Estimates, from a fitted model

# ML-estimated a-axis lattice constant [Å]; ML-estimated ΔH_f [eV/atom]; ML-estimated melting temperature [K]; ML-estimated bulk modulus [GPa]; ML-estimated volume per atom [Å^3]
PdCdSr$_3$O$_6$ [R$\bar{3}$c] | 9.7, -2.19, 1790, 120, 14.09
V$_2$GeC$_{0.75}$N$_{0.25}$ [P6$_3$/mmc] | 3.16, -0.56, 1881, 200, 11.85
AlNi$_2$O [P6$_3$/mmc] | 3.66, -1.21, 1547, 170, 10.71
Al$_3$Sc$_{0.9}$Ta$_{0.1}$ [Pm$\bar{3}$m] | 4.04, -0.46, 1646, 90, 17.21
Y0.1Eu0.9Pd3S4 [Pm-3n] | 7.0, -0.96, 1455, 110, 18.48
AlNi$_{0.93}$Cu$_{0.07}$ [Pm$\bar{3}$m] | 2.92, -0.61, 1756, 160, 12.08
TaPtNdO$_6$ [P312] | 5.14, -2.52, 2019, 160, 13.18
CdHgO$_4$C$_4$N$_4$ [I$\bar{4}$] | 11.1, -0.38, 594, 22, 14.80
Ti$_5$PdP [P4/mmm] | 8.0, -0.65, 1753, 150, 15.76
Sn$_3$Bi$_5$I [P6$_3$/mcm] | 8.6, -0.13, 579, 39, 32.7
CdK$_3$H$_5$ [I4/mcm] | 8.0, -0.24, 692, 16, 19.01
Co$_2$Li$_2$P$_3$HO$_9$ [P2$_1$3] | 8.5, -2.14, 1135, 64, 11.20
tetragonal DyGe2Rh2 [I4/mmm, No. 139] | 4.09, -0.91, 1910, 140, 17.25
RhFe$_3$Ti$_4$ [P4/mmm] | 3.03, -0.42, 1631, 170, 13.63
CuCo$_3$Pr [I4mm] | 4.39, -0.10, 1220, 100, 15.06
CeAgSe$_2$ [R$\bar{3}$m] | 4.69, -1.47, 1572, 57, 25.2
cubic K2NaSc0.97Ce0.03F6 [Fm-3m, #225] | 9.0, -3.62, 1246, 41, 15.31
FeInNd$_3$S$_7$ [P6$_3$] | 10.3, -1.75, 1586, 62, 22.3
WK$_2$F$_6$ [P$\bar{3}$1m] | 6.26, -2.91, 919, 30, 15.67
ErAs$_2$ [Pa$\bar{3}$] | 6.06, -1.02, 1648, 80, 21.2
Lu$_{0.76}$Y$_{0.24}$VO$_4$ [I4$_1$/amd] | 7.2, -3.15, 2018, 140, 13.01
CuGa$_{0.96}$Si$_{0.04}$S$_2$ [I$\bar{4}$2d] | 5.29, -0.74, 1457, 90, 18.65
Sn$_4$H$_{10}$Pt [I4$_1$md] | 7.3, 0.06, 454, 22, 14.02
Y$_{1.4}$Ca$_{0.6}$C [R$\bar{3}$m] | 3.72, -0.47, 1758, 63, 23.1
Rb$_2$CdGe$_2$Se$_6$ [P4/ncc] | 9.5, -0.79, 905, 19, 30.2
NiCo$_4$ZnS$_8$ [Fd$\bar{3}$m] | 9.8, -0.57, 1343, 110, 15.35
Cd0.9SeCu0.1 [P63mc] | 5.53, -0.65, 1319, 51, 26.9
Tl$_2$K$_3$Br$_9$ [R$\bar{3}$c] | 10.3, -1.20, 588, 13, 34.8
La0.2Nd0.2Sm0.1Tb0.1Gd0.2Yb0.2B6 [Pm-3m] | 5.04, -0.48, 2697, 160, 10.24
Mn$_3$Ga$_{0.51}$Cu$_{0.49}$N$_{0.91}$ [Pm$\bar{3}$m] | 4.02, -0.26, 1365, 130, 11.93
Lu$_{0.51}$Gd$_{0.49}$AsO$_4$ [I4$_1$/amd] | 7.2, -2.67, 1903, 140, 13.17
PtK [Pm$\bar{3}$m] | 4.84, -0.11, 1028, 34, 28.9